A fitted model's guesses for known or invented materials (not calculations)

With ML-r2SCAN, we obtain for amorphous Zn37Si26W26Cr11 oxide (remark: a learned potential made the glass) a low-frequency dielectric constant of 8.8.